Machine-learning estimates for possibly hypothetical materials (not simulated directly).

Calculations on a (001)-oriented surface of Pt6InSb (platinum indium antimonide) (P4/mmm, tetragonal) with ML-DFT (r2SCAN) yield a work function of 4.61 eV. With an ML model of a dielectric-dependent hybrid with spin–orbit coupling, we obtain for LaScO3/PbZr0.25Ti0.75O3 on SrTiO3(001) (remark: this method failed a lab check) an electron barrier from the first layer into the second of -2.86 eV. Calculations on a (213)-oriented surface of YInV2O8 (yttrium indium vanadium oxide) (I-4m2, tetragonal) with an ML model of the study of adsorption in HSE06+D4 (starting from r²SCAN's structures) yield an adsorption energy of H by HSE06+D4 of -0.69 eV. With ML-DFT (r2SCAN), we obtain for boron phosphide (001) contacted by NbRh3 an interface energy of 1.23 J/m². Calculations on O vacancy (V_O) diffusion in cubic spinel calcium ferrite (ion charge: -2, path: the easiest) with ML-HSE06 on a learned potential's paths yield a migration barrier of 0.62 eV. Calculations on an intermetallic NiPdNb2(110) slab (Fm-3m, cubic) with ML-DFT-PBEsol yield a work function of 4.41 eV. With ML-DD-RSH-CAM, we obtain for P on the B site in boron phosphide (BP) (F-43m, cubic) (remark: further charges may be stable) a transition level above valence band (0/-1) of 2.18 eV. With ML-DFT (r2SCAN), we obtain for SiO2/HfO2 (amorphous, oxide dipole layer with Ba/Be = 50/50) (remark: a learned potential made the glass; this method failed a lab check; the HfO2 is largely crystalline) a threshold shift of -0.830 V. Calculations on LiAgSiS3 (C222_1, orthorhombic) with ML-hybrid DFT (HSE06) yield an estimated band gap of 3.47 eV. Calculations on Rb8CuRhAu3Br9 (Cm, monoclinic) with ML-r²SCAN+rVV10 yield a hole mass of 11.0 m_e. Calculations on Si at the Mn position in C8H16MnN6O8 (P2_1/c, monoclinic) with ML-hybrid DFT (HSE06) (remark: further charges may be stable) yield a transition level above valence band (+1/0) of 2.37 eV. With ML-DFT (r2SCAN), we obtain for BaPbHf2(BO3)4 (P2, monoclinic) an estimated band gap of 4.77 eV. With ML-r²SCAN+U, we obtain for InFeCrO4 (indium iron chromium oxide) (P4_122, tetragonal) a hole mass of 7.5 m_e. With ML-DFT (r2SCAN), we obtain for barium hexafluorostannate (BaSnF6) (Ibam, orthorhombic) a formation energy of -3.33 eV per atom. Calculations on BaLa2ReO6 (barium lanthanum rhenium oxide) (P-4m2, tetragonal) with ML-DFT (r2SCAN) yield a formation energy of -2.96 eV per atom. With ML-DFT (r2SCAN), we obtain for an ordered Cd0.8Zn0.2Te(120) slab (I-4, tetragonal) an adsorption energy of CH3 by r2SCAN of 1.72 eV. Calculations on amorphous MgGeSe (atomic ratio Mg:Ge:Se = 18:5:77) with an ML model of a learned potential yield a density of 3.94 g/cm³. With ML-DFT (r2SCAN), we obtain for Gd3YB24 (C2/m) a resistivity at 300 K of 16.1 μΩ cm. Calculations on the CaZrxGe1−xO3 (x = 0.5)/LaAlxSc1−xO3 (x = 0.5) interface on a (001) Sr0.5Pb0.5SnO3 substrate with an ML model of a dielectric-dependent hybrid with spin–orbit coupling (remark: this method failed a lab check) yield a hole barrier from the first layer into the second of -0.43 eV. With ML-hybrid DFT (HSE06), we obtain for K3Mg2UTe6 (P-1) an estimated band gap of 1.55 eV. Calculations on magnesium germanium arsenide (001) covered by NbRh3(111) with ML-r²SCAN+rVV10 (remark: this method failed a lab check) yield a work of separation of 3.01 J/m². With ML-r²SCAN+rVV10, we obtain for C17H16Cl2N2 (P-1, triclinic) a formation energy of -0.06 eV per atom. Calculations on a Ca4SbAsO(110) slab (I4mm, tetragonal) with ML-DFT (r2SCAN) yield a surface energy of 0.78 J/m². Calculations on the (01-15) surface of Mg4PdAu3 (R-3m) with ML-DFT (r2SCAN) yield a surface energy of 1.09 J/m². Calculations on HoBr2 (holmium bromide) (C2/m, monoclinic) with ML-r²SCAN+rVV10 yield a bulk modulus of 22.5 GPa. Calculations on the interface between NbTa and zirconia, interfacial oxygen 7 nm⁻² with ML-DFT (r2SCAN) (remark: a learned potential made the glass; this method failed a lab check) yield an effective work function of 4.04 eV. Calculations on Li2V10WO28 (lithium vanadium tungsten oxide) (Imm2, orthorhombic) with ML-r²SCAN+U+rVV10 yield a formation energy of -2.29 eV per atom. With ML-DFT (r2SCAN), we obtain for Ba2SrWO6 (barium strontium tungsten oxide) (Pm, monoclinic) a static dielectric constant of 24.5. Calculations on adamite (Zn2(AsO4)(OH)) with ML-r²SCANh yield a static dielectric constant of 8.0. Calculations on C2/m Nb2Se(001) on C2/m Sb2AsS2(20-1) with ML-r²SCAN+rVV10 (remark: this method failed a lab check) yield a work of separation of 0.67 J/m². With ML-r²SCAN+U, we obtain for the (-211) surface of LiMn(CO3)2 (P-1) (from the bulk band edges) an ionization potential of 7.17 eV. Calculations on Y2CuMnO6 (yttrium copper manganese oxide) (R-3m, rhombohedral) with ML-r²SCAN+U and HSE06 yield a static dielectric constant of 26.4.